H15C13N2O3F in C2 was studied in ML-r2SCAN+rVV10 (remark: without LO-TO splitting), where its highest zone-center phonon equals 3404 cm⁻¹.

A native beryllium interstitial in monoclinic Be2GaPC4 in P21 was studied in an ML model of the study of a defect (r2SCAN, against HSE06's band edges) (remark: further charges may be stable), where its defect's formation energy in mid-gap, under the growth that favours it equals 2.62 eV.

amorphous Sn49Ge39W12 oxide was studied in ML-r2SCAN+rVV10 (remark: a learned potential made the glass), where its density equals 5.54 g/cm³.

the interface between BaSi and α-Ga2O3(0001) was studied in ML-r2SCAN with HSE06 band edges (remark: this method failed a lab check), where its electron barrier equals 0.04 eV.

a-ZrO2 with a crystalline Zr3ScC4 overlayer was studied in ML-r²SCAN (remark: a learned potential made the glass; this method failed a lab check), where its effective work function equals 3.63 eV.

Nb2O5-Ta2O5 glass (45 mol% Ta2O5, balance Nb2O5) was studied in ML-r2SCAN+rVV10 (remark: a learned potential made the glass), where its Young's modulus equals 74 GPa.

Within ML-r2SCAN+rVV10, Pd3Sn(111) [Pm-3m] on an YMg(100) [Pm-3m] substrate (remark: this method failed a lab check) is found to have a work of separation of 3.09 J/m².

Within ML-r²SCAN, the interface between Rh2P and GaAs(001) is found to have an interface energy of 1.08 J/m².